These calculated values have been blurred a little, so none is exact

Formula; Symmetry; System; Method; Remark; Result
hexagonal La2O3; P-3m1; fluorine on the oxygen site paired with yttrium in place of one lanthanum atom; approximate HSE06; a level of F_O(0) may be missing; neutral-state association energy 0.39 eV
InGaZnO4; P2/m; Ga vacancy adjacent to the Al_Ga substitutional defect, an ordered alloy; approximate HSE06; "the host may rearrange around Al_Ga–v_Ga(0); Al_Ga–v_Ga can rearrange into a lower defect"; depth of the 0/-2 level below the CBM 1.09 eV